{"compound": "MgNiO2", "space_group": "R-3m", "system": "neutral O vacancy, O-rich", "method": "ML-r²SCAN+U", "E_form [eV]": 5.96}
{"compound": "SrCa2Mg2", "space_group": "P21/m", "system": "neutral Ca vacancy, Ca-rich", "method": "ML-DFT (r2SCAN)", "E_form [eV]": 1.09}
{"compound": "V2ZrC3", "space_group": "P-3m1", "system": "neutral C vacancy, C-rich", "method": "ML-DFT (r2SCAN)", "E_form [eV]": -0.31}
{"compound": "PdZr3", "space_group": "P42/mnm", "system": "neutral Zr vacancy, Zr-rich", "method": "ML-DFT (r2SCAN)", "E_form [eV]": 2.53}
{"compound": "W2C (ditungsten carbide)", "space_group": "I4/mcm", "system": "neutral C vacancy, C-rich", "method": "ML-DFT (r2SCAN)", "E_form [eV]": 0.51}
{"compound": "NaTiMnO4", "space_group": "P43", "system": "neutral O vacancy, O-rich", "method": "ML-r²SCAN+U", "E_form [eV]": 3.47}
{"compound": "SbI3Br2Cl6", "space_group": "P-1", "system": "neutral Br vacancy, Br-rich", "method": "ML-r²SCAN+rVV10", "E_form [eV]": 1.12}
{"compound": "ordered Cs0.8Li0.2I", "space_group": "I4", "system": "neutral I vacancy, I-rich", "method": "ML-r²SCAN+rVV10", "E_form [eV]": 3.56}
{"compound": "Y2ZnGa", "space_group": "Fm-3m", "system": "neutral Ga vacancy, Ga-rich", "method": "ML-DFT (r2SCAN)", "E_form [eV]": 2.29}
{"compound": "TlZnP3O9", "space_group": "Pbcm", "system": "neutral O vacancy, O-rich", "method": "ML-PBE0", "E_form [eV]": 3.87}
{"compound": "Sc2MoO6", "space_group": "I41/acd", "system": "neutral Mo vacancy, Mo-rich", "method": "ML-DFT (r2SCAN)", "E_form [eV]": 12.36}
{"compound": "Ca2Ti8VN11", "space_group": "I4/mcm", "system": "neutral N vacancy, N-rich", "method": "ML-DFT (r2SCAN)", "E_form [eV]": 2.26}
{"compound": "LuSi (lutetium monosilicide)", "space_group": "Cmcm", "system": "neutral Lu vacancy, Lu-rich", "method": "ML-DFT (r2SCAN)", "E_form [eV]": 3.30}
{"compound": "Th2Co2O7", "space_group": "Fd-3m", "system": "neutral O vacancy, O-rich", "method": "ML-DFT (r2SCAN)", "E_form [eV]": 3.42}
{"compound": "Ba3C", "space_group": "P63/mcm", "system": "neutral C vacancy, C-rich", "method": "ML-r²SCAN+rVV10", "E_form [eV]": 0.80}
{"compound": "Mg2Ir5GaB2", "space_group": "P4/mbm", "system": "neutral Mg vacancy, Mg-rich", "method": "ML-DFT (r2SCAN)", "E_form [eV]": 3.05}
{"compound": "TiPt", "space_group": "Cmcm", "system": "neutral Ti vacancy, Ti-rich", "method": "ML-DFT (r2SCAN)", "E_form [eV]": 2.97}
{"compound": "Mn3(O2)4", "space_group": "R-3", "system": "neutral Mn vacancy, Mn-rich", "method": "ML-r²SCAN+U", "E_form [eV]": 7.14}
{"compound": "KCuZrSeS2", "space_group": "Cmcm", "system": "neutral K vacancy, K-rich", "method": "ML-r²SCAN+rVV10", "E_form [eV]": 2.71}
{"compound": "YRh2Pt3", "space_group": "Cmmm", "system": "neutral Pt vacancy, Pt-rich", "method": "ML-DFT (r2SCAN)", "E_form [eV]": 1.68}
{"compound": "Ba3CrC3", "space_group": "P63/m", "system": "neutral Ba vacancy, Ba-rich", "method": "ML-DFT (r2SCAN)", "E_form [eV]": 1.81}
{"compound": "ordered HgTe0.75S0.25", "space_group": "P-43m", "system": "neutral S vacancy, S-rich", "method": "ML-DFT (r2SCAN)", "E_form [eV]": 1.33}
{"compound": "MgGe", "space_group": "Cmcm", "system": "neutral Ge vacancy, Ge-rich", "method": "ML-DFT (r2SCAN)", "E_form [eV]": 0.81}
{"compound": "PbAl2O4 (lead aluminate)", "space_group": "P21/m", "system": "neutral O vacancy, O-rich", "method": "ML-DFT (r2SCAN)", "E_form [eV]": 5.73}